# Learned estimates of DFT results for possibly hypothetical materials

Si₁₄.₅Hf₈.₂Al₇.₁Y₅.₇O₆₄.₅ glass / ML-r2SCAN with HSE06's shift (remark: a learned potential made the glass; this method failed a lab check) / predicted Tauc gap: 6.13 eV
tetragonal Ni2 Pt1(103) (I4/mmm) / ML-r2SCAN+rVV10 / work function: 5.09 eV
MoTa gate electrode on HfO₂ / ML-r2SCAN (remark: a learned potential made the glass; this method failed a lab check) / effective work function: 3.80 eV
interface between Sb (0001) and LaPO₄ (001) / ML-r2SCAN+rVV10 with HSE06 band edges / electron barrier: 3.46 eV
triclinic Au2 Ba1 F12 (P1) / ML-r2SCAN+rVV10 / electron effective mass: 5.6 m_e
monoclinic O6 Si2 V1 Y1 (C2/c), neutral missing O atom (Va_{O}), oxygen-rich environment / ML-r2SCAN+U / formation energy: 6.03 eV
hexagonal Cr1 Si4 W1 (P6₄22), T/K = 300 / ML-r2SCAN / isotopically pure lattice thermal conductivity: 16.9 W/(m K)
interface between CoAl (110) and ThO₂ (111) / ML-r2SCAN+rVV10 with HSE06 band edges / electron barrier: 2.44 eV
Zr₁₅.₇Al₁₃.₅La₅.₁Si₂.₂O₆₃.₆ glass / ML-r2SCAN (remark: a learned potential made the glass) / static dielectric constant: 17.1
monoclinic Ba3 O4 (C2/m) / ML-r2SCAN0 / predicted band gap: 4.79 eV
Ta(110) on MgTiO3(0001) (ilmenite structure) / ML-r2SCAN+rVV10 with HSE06 band edges / electron barrier: 0.44 eV
monoclinic N3 Ni1 Si3 (C2/m) / ML-HSE06 / predicted band gap: 0.05 eV